These calculated values have been blurred a little, so none is exact.

The interfacial work of separation that approximate r²SCAN+rVV10 assigns to P-4m2 Ga2AsP(112) [zincblende (110)] on Pnma YScO3(100) is 1.6 J/m^2.
We report the approximate r²SCAN+rVV10 interfacial work of separation for an YF$_{3}$ (010) (Pnma)/ZnS (110) (F$\bar{4}$3m) junction as about 0.17 J/m^2.
Our approximate r²SCAN+rVV10 estimate of the interfacial work of separation for a TaB$_{2}$ (10$\bar{1}$2) (P6/mmm)/AuSn$_{4}$ (001) (Ccce) junction is 2.57 J/m^2.
The value we adopt for the approximate r²SCAN+rVV10 interfacial work of separation of a ZnO (0001)A (P6$_{3}$mc)/BAs (111)B (F$\bar{4}$3m) junction is about 3.5 J/m^2.
